Estimates from a network trained on simulations (not simulated directly)

- Mg₃Fe₂Al₇ (R-3m): ML-r2SCAN volume 17 A^3/atom
- RbCoO₂ (Fd-3m): ML-HSE06 optical polarizability 8 Å³ per formula unit